La4Ge3Sb(110) surface (#65) / ML-r2SCAN / work function 2.94 eV
LaMnGe2(001) surface (#71) / ML-r2SCAN / work function 2.73 eV
YRh2Ga3 (P6/mmm), (21-31) surface / ML-r2SCAN / work function 4.13 eV
Y18B3W2 (Fddd), (131) surface / ML-PBEsol / work function 3.12 eV
Sc4Sn3 (I-43d), (110) surface / ML-r2SCAN / work function 3.85 eV
Sc6IrIn5(114) surface (#71) / ML-r2SCAN / work function 3.87 eV
Sc2Ni3Ge(11-22) surface (#194) / ML-r2SCAN / work function 3.78 eV
Ti2SbO3(10-11) surface (#189) / ML-r2SCAN / work function 4.25 eV